Estimates, from a fitted model

For each compound: ML-estimated highest phonon frequency [cm-1]; ML-estimated thermal conductivity [W/(cm K)]; ML-estimated Young modulus [gigapascals]; ML-estimated atomic volume Ω [Å³/atom]; ML-estimated bulk modulus K [GPa]
Cs2PdBr4 | 240 0.0079 13 41.8 11
Rb2Sn3Br8 (rubidium tin bromide) | 170 0.0041 19 33.9 14
RbCsPtN2 | 955 0.018 33 25.0 29
P4/mmm SrHgH1.6F2.4 | 1251 0.012 49 14.83 43
CaBrN | 1290 0.032 44 21.7 32
Cu3TeS3I | 338 0.011 55 22.2 53
Er2AsN2 | 647 0.063 140 17.03 100
Tl2AgSbBr6 | 181 0.0024 21 32.2 20
BiSb2F9 | 558 0.0072 40 15.57 26
Cs2CoC2 (cesium cobalt carbide) | 1669 0.018 30 28.1 25
Al2WO6 (aluminum tungsten oxide) | 914 0.11 360 9.68 230
Ba1.8Sr0.2MgMoO6 | 786 0.036 200 13.21 130
Cs3P2I9 | 262 0.0036 16 43.3 11
FeH2SeO5 | 2274 0.029 64 10.87 45
V6MoO18 | 1034 0.028 100 13.16 69
Cu3SeS3Cl | 389 0.011 56 19.39 60
CuLaAl3O7 (copper lanthanum aluminum oxide) | 907 0.034 150 11.93 120
Mn2C6Cl4 | 1405 0.049 30 17.93 24
Cs2TlCl6 | 305 0.0062 13 31.0 11
Rb2NaFe0.99Ti0.01F6 | 515 0.021 61 15.23 45
Cs2Te0.9O0.1Br6 | 248 0.0039 16 36.0 13
Y4Fe3Ag2Bi2O14 | 662 0.019 130 13.53 130
Gd0.98Eu0.02H3O3 | 3456 0.031 80 8.96 71
intermetallic TlSnY3 (Pm-3m, #221) | 191 0.016 100 28.0 63
GdAs2Pd2 | 258 0.17 110 18.09 100
lithium thiocyanate (LiSCN) | 2142 0.039 19 17.72 15
Zr0.4Hf0.6C0.98 (zirconium hafnium carbide) | 576 0.34 420 12.90 230
Rb2Sn2Zn3S8 | 397 0.011 38 26.3 25
Li2Cd0.8Ni0.2W2O8 | 923 0.018 110 11.42 100
SiAsS | 542 0.048 36 22.8 21
Ba2ScTiS6 (barium scandium titanium sulfide) | 427 0.008 80 23.4 65
Ta6Zn4N12O | 834 0.056 270 11.46 230